Estimated by a model fitted to DFT

Formula, Method, Remark, Separation work [J/m²]
Ccce AuSn4(110) deposited on Pm-3m BaZrO3(100), estimated r²SCAN+rVV10, this method failed a lab check: work of separation, 0.7
Fd-3m MgCu2(111) deposited on R-3m Bi(0001), estimated r²SCAN+rVV10, -, 1.1
R-3m Bi3Se4(0001) deposited on R-3m CuInO2(11-20), estimated r²SCAN+rVV10, this method failed a lab check: work of separation, 0.5
I4/mmm TiH2(112) deposited on Fm-3m NbN(100), estimated r²SCAN+rVV10, -, 2.6